Calculated results with some random noise added

formula  space group  system  functional  remark  result
HfZrO4  Pc  single W atom replacing Hf directly beside F occupying one O site, an ordered alloy  approximate HSE06  some electrons of F_O–W_Hf(-2) may be the host's own  transition level below conduction band (-1/-2) 0.59 eV
4H-SiC  P63mc  P on Si's site next to vanadium (V, which isn't a vacancy) on Si's site  approximate DFT-HSE06  at or just beyond a band edge in HSE06  (0/−) defect level below the bottom of the conduction band -0.18 eV
fluorite CaF2  -  Y_Ca-V_F complex  approximate HSE06  -  ε(+2/+1) measured down from the conduction band edge 2.89 eV
2H-MoS2  P63/mmc  nearest-neighbor pair of a Ta_Mo substitution and N on the S site  approximate HSE06  -  ε(0/-1) measured down from the conduction band edge 1.61 eV
ferroelectric orthorhombic HfO2  -  C substituting for O paired with substitutional Y on the Hf sublattice  approximate HSE06  -  CBM-referenced depth of ε(-2/-3) 2.7 eV
bixbyite Sc2O3  -  Zr_Sc-Zr_Sc complex  approximate HSE06  -  transition level below conduction band (-1/-2) 0.07 eV
zincite (ZnO)  -  V_Zn defect in the first coordination shell of the Zn vacancy  approximate HSE06  v_Zn–v_Zn(-4) may not be converged  CBM-referenced depth of ε(-3/-4) 0.58 eV